an ML model of the study of a defect (r2SCAN, against HSE06's band edges) gives Sn on V's site in Zn2AcVN4 (I-4) (remark: further charges may be stable) a defect formation enthalpy at mid-gap E_F under the growth conditions most favourable to the defect of 1.84 eV.
ML-r2SCAN with HSE06 band edges predicts that H_i in triclinic Ba4Sr2Fe3Bi3Se15 (P-1, no. 2) (growth conditions giving the lowest defect formation energy) (remark: further charges may be stable) has a midgap formation energy of 1.16 eV.